Formula & Symmetry & System & Method & Remark & Result \\
\hline
RaTiO₃ & I4/m, no. 87 & - & ML-r2SCAN meta-GGA & - & effective mass of a hole (m*_h) 2.94 m₀ \\
Mn₂OF₅ & P1, no. 1 & - & ML-r2SCAN meta-GGA & - & shear modulus G 30.5 GPa \\
Cr(110) on an InTaO₄(1̄11) substrate & - & - & ML-r2SCAN+rVV10 with HSE06 band edges & - & Schottky barrier height for electrons 1.41 eV \\
ZrS₂ monolayer/TiSe₂ & - & - & ML-r2SCAN+rVV10 with HSE06 band edges & this method failed a lab check & Schottky barrier height for electrons 0.48 eV \\
NaPuCd₃Cl₁₁ & P321, no. 150 & - & ML-HSE06 hybrid DFT & - & estimated band-gap energy 2.51 eV \\
cubic PtAl(100) on top of hexagonal CdSe(101̄0) & - & - & ML-r2SCAN+rVV10 with HSE06 band edges & this method failed a lab check & Schottky barrier height for electrons 0.24 eV \\
barium zirconium selenide (BaZrSe₃) & Pnma, no. 62 & - & ML-r2SCAN+rVV10 & - & electron band mass 0.45 m₀ \\
glassy Nb₀.₄₈W₀.₂Ti₀.₁₆Ta₀.₁₆O₂.₅₂ & - & - & ML-r2SCAN+rVV10 & a learned potential made the glass & Young's modulus E 61 GPa \\
Ta₂Al₂C₃ & C2/m, no. 12 & - & ML-r2SCAN meta-GGA & - & estimated band-gap energy 0.00 eV \\
Pnnm PtO2(110) on P3221 SiO2(01-11) & - & - & ML-r2SCAN+rVV10 with HSE06 band edges & - & valence band offset of PtO₂ with respect to SiO₂ 1.26 eV \\
HfV2O7 & Pa-3 & N on O's site & ML-HSE06 hybrid DFT & further charges may be stable & (+1/0) CTL above the VBM 1.42 eV \\
ZnGeSiO5 & P-1 & - & ML-DD-r2SCANH with spin-orbit coupling & - & estimated band-gap energy 6.81 eV \\
glassy S₀.₇₃Ge₀.₁Te₀.₀₉Al₀.₀₈ & - & - & ML-r2SCAN+rVV10 & a learned potential made the glass & Young's modulus E 15.7 GPa \\
glassy Se-Te (25 at.% Te, balance Se) & - & - & ML-r2SCAN+D3 & a learned potential made the glass & formation energy 0.09 eV/atom \\
(211)-oriented Pt₃Zn₂Mo surface & Pmmm, no. 47 & - & ML-r2SCAN+rVV10 & - & E_surf 2.28 J m⁻² \\
Ge/GaP₀.₁₂₅As₀.₈₇₅ (substrate: InP(001)) & - & - & ML-HSE06+SOC & this method failed a lab check & conduction band offset of GaAs₀.₈₇₅P₀.₁₂₅ with respect to Ge 0.15 eV \\